Source of all values: a machine-learned model estimating the named method's output, not calculations or measurements. Some random noise has been added.

For the segregation energy (dopant energy at the best interface site minus that inside the semiconductor) of Mn at an interstitial site at the interface that Si(110) forms with HfGe (FeB type) (remark: an idealized interface), estimated DFT-r2SCAN yields about -3.2 eV.
Note on a single S interstitial placed at the Nb₆C₅ (relaxed from COD 1536531)-on-Si(111) interface (remark: an idealized interface): segregation energy (best interface site versus semiconductor bulk, negative values favour pile-up) with estimated DFT-r2SCAN is -3.54 eV.
The estimated DFT-r2SCAN number for the segregation energy (minimum dopant energy over interface sites minus its energy within the semiconductor) of substitutional Al at an interface site in the a-ScTaO₄/SiGe(100) stack (remark: an idealized interface; a learned potential made the glass) is -0.94 eV.
Applied to the Hf₅Ge₃/Si(110) heterointerface hosting substitutional P (remark: an idealized interface), estimated DFT-r2SCAN gives the dopant segregation energy (positive if the dopant prefers the semiconductor interior to every interface site) as about -1.2 eV.
For an extra Nb atom between lattice sites at the VIr₃/Si(111) interface (remark: an idealized interface), the dopant segregation energy (positive if the dopant prefers the semiconductor interior to every interface site) expected from estimated DFT-r2SCAN is -2.5 eV.
